- Ca58Ti33Mg6B3 glass (at.%): ML-r2SCAN (remark: a learned potential made the glass) formation energy 0.2 eV atom⁻¹
- triclinic RbBe4SbO7 (P-1): ML-r2SCAN (remark: without LO-TO splitting) maximum zone-center phonon frequency (no LO-TO splitting) 972 cm⁻¹
- BaSi on amorphous SiO2: ML-r2SCAN (remark: a learned potential made the glass; this method failed a lab check) effective work function (EWF) 2.8 eV
- rhombohedral Ag4Mn3O8 (R32): ML-r2SCAN+U and HSE06 static dielectric constant 13
- Cs2Co8Te7S (P4/mmm): ML-r2SCAN Drude plasma frequency 1.4 eV
- amorphous Ho0.8Zr0.2O1.6/4H-SiC interface: ML-r2SCAN with hybrid band edges (remark: a learned potential made the glass; this method failed a lab check; 4f levels left out) Ec(insulator) - Ec(semiconductor) 0.1 eV
- interface of Ba0.5Pb0.5HfO3 with Ba0.5Sr0.5Zr0.75Sn0.25O3 on a (001) Sr0.5Pb0.5SnO3 substrate: an ML model of a dielectric-dependent hybrid+SOC (remark: this method failed a lab check) Ec(second layer) - Ec(first layer) 0.9 eV
- tetragonal Mg3Zr2Bi2 (P4mm): ML-r2SCAN Drude plasma frequency 3.3 eV
- (Ta2O5)0.624(Na2O)0.211(SrO)0.165 glass: ML-r2SCAN with HSE06's shift (remark: a learned potential made the glass; this method failed a lab check) predicted Tauc optical gap 4.8 eV
- Sn(100)/Sc2Si2O7(111): ML-r2SCAN+rVV10 with HSE06 band edges electron Schottky barrier 2.2 eV
- orthorhombic LaZnCoIr3 (Pmma): ML-r2SCAN rigidity modulus 66 GPa
- Ba4Ta2O9 (P63/m), Cl on O's site, in the growth that favours it most: ML-r2SCAN with HSE06 band edges (remark: further charges may be stable) ΔHf (EF = E_VBM + Eg/2) 0.8 eV
- AlN(0001)B (P6_3mc)/CsPbBr3(010) (Pnma) interface: ML-r2SCAN+rVV10 with HSE06 band edges Ev(film) - Ev(substrate) -2.0 eV
- (In2O3)0.791(SnO2)0.182(Al2O3)0.027 glass: ML-r2SCAN+rVV10 (remark: a learned potential made the glass) mass density ρm 6.8 g/cm³
- cubic Sc8La4Ga3Sn (Pm-3m), neutral V_Ga center, μ_Ga at the Ga-rich limit: ML-PBEsol formation enthalpy 3.1 eV
- IrGa in contact with 4H-SiC(000-1): ML-r2SCAN with HSE06 band edges (remark: this method failed a lab check) electron Schottky barrier 1.3 eV
- Ga6Ge8Se56S30 glass (at.%): ML-HSE06 (remark: a learned potential made the glass) predicted electronic gap not counting tail states 2.3 eV
- amorphous Nb48La31Ti21 oxide: ML-r2SCAN+rVV10 (remark: a learned potential made the glass) mass density ρm 5.1 g/cm³
- trigonal Ni3Ga5Sn (P3m1): ML-r2SCAN bulk modulus B 113 GPa
- Mn impurity in HCP Co at T = 900 K: ML-r2SCAN ΔG_seg (bulk → GB) -0.2 eV
- Ge34Te47Se19 glass (at.%): ML-r2SCAN+D3 (remark: a learned potential made the glass) predicted electronic gap not counting tail states 1.0 eV
- triclinic H24C29SO7 (P-1): ML-r2SCAN static dielectric constant 3.9
- tetragonal Sr2SnO4 (P4_122), (110) surface plane, from the bulk band edges: ML-HSE06 valence band maximum below the vacuum level 5.6 eV
- NdAlO3(10-11) (R-3c)/BaAl2Te4(100) (P4/nbm) interface: ML-r2SCAN+rVV10 with HSE06 band edges (remark: 4f levels left out) Ev(film) - Ev(substrate) -2.3 eV